Predictions of a model fitted to DFT for real and hypothetical materials

[ML-r2SCAN+rVV10 with HSE06 band edges] Pb (111)/BeAl2O4 (100) interface: electron barrier height = 4.86 eV
[ML-r2SCAN+rVV10 with HSE06 band edges] In (101)/Y2SiO5 (001) interface: electron barrier height = 2.80 eV
[ML-r2SCAN+rVV10 with HSE06 band edges] Re (0001)/BaO (110) interface: electron barrier height = 0.32 eV
[ML-r2SCAN+rVV10 with HSE06 band edges] K (110)/KCl (110) interface: electron barrier height = 0.91 eV
[ML-r2SCAN+rVV10 with HSE06 band edges] Mo (110)/NaCl (110) interface: electron barrier height = 1.84 eV
[ML-r2SCAN+rVV10 with HSE06 band edges] Ag (001)/zinc blende-structured SiC (110) interface: electron barrier height = 0.58 eV
[ML-r2SCAN+rVV10 with HSE06 band edges] Bi (0001)/YF3 (001) interface: electron barrier height = 4.44 eV
[ML-r2SCAN+rVV10 with HSE06 band edges] Ru (0001)/BaF2 (110) interface: electron barrier height = 3.65 eV
[ML-r2SCAN+rVV10 with HSE06 band edges] Au(001) on Zr-ended CaZrO3(010) (orthorhombic perovskite structure): electron barrier height = 2.83 eV
[ML-r2SCAN+rVV10 with HSE06 band edges] Re (0001)/NaCl (001) interface: electron barrier height = 2.85 eV
[ML-r2SCAN+rVV10 with HSE06 band edges] Tl (0001)/WO3 (−101) interface: electron barrier height = 0.07 eV
[ML-r2SCAN+rVV10 with HSE06 band edges] Pb (111)/Sr-ended SrHfO3 (010) interface: electron barrier height = 2.75 eV